Machine-learning estimates, not calculations

Within ML-HSE06, the F-Cl pair (F_i–Cl_O) in beta-Ga2O3 in C2/m, #12 is found to have a binding energy Eb for Fermi level at the conduction band minimum (energy cost of separating the pair) of 0.88 eV.